F₁₆KMo₃Sn₂ (space group P2₁) / ML-r2SCAN+U / largest atomic magnetic moment: 1.6 μ_B
BCo₃FeSm (space group P6/mmm) / ML-DFT-r2SCAN (remark: 4f moments left out) / largest atomic magnetic moment: 3.0 μ_B
LiCu2Ir5O13 (space group P4/mmm) / ML-DFT-r2SCAN / largest atomic magnetic moment: 0.5 μ_B
Ti11Ni25Ge12 (space group P4/mmm) / ML-DFT-r2SCAN / largest atomic magnetic moment: 0.4 μ_B
MgTaV₄ (space group F4̄3m) / ML-DFT-r2SCAN / largest atomic magnetic moment: 0.5 μ_B
Ag2MoO6 (space group C2/m) / ML-DFT-r2SCAN / largest atomic magnetic moment: 0.35 μ_B
Gd3YV12O36 (space group Cm) / ML-DFT-r2SCAN / largest atomic magnetic moment: 7 μ_B
Ru₂Sn₃ (space group I4/mmm) / ML-DFT-r2SCAN / largest atomic magnetic moment: 0.32 μ_B
WMo3Se4S4 (space group P3m1) / ML-r2SCAN+rVV10 / largest atomic magnetic moment: 0.31 μ_B
Fe₃SbSn (space group R3̄m) / ML-DFT-r2SCAN / largest atomic magnetic moment: 2.7 μ_B
Ge₆La₅Mg₇Mn₅O₃₂ (space group P1̄) / ML-r2SCAN+U / largest atomic magnetic moment: 4 μ_B
Cu₁₆Ni₁₅PdSe₈Te₂₄ (space group P1) / ML-r2SCAN+rVV10 / largest atomic magnetic moment: 0.5 μ_B
Ti2RuS6 (space group Pmn21) / ML-DFT-r2SCAN / largest atomic magnetic moment: 0.6 μ_B
AuMo₂ (space group I4/mcm) / ML-DFT-r2SCAN / largest atomic magnetic moment: 0.5 μ_B
ClSe₁₅V₁₆ (space group Cm) / ML-DFT-r2SCAN / largest atomic magnetic moment: 2.4 μ_B
C₂Ca₂Ce (space group R3) / ML-r2SCAN+U / largest atomic magnetic moment: 0.37 μ_B